formula, space group, functional, ΔH_f [eV per atom]
triclinic Ga27As26P, P1, ML-r2SCAN meta-GGA, -0.45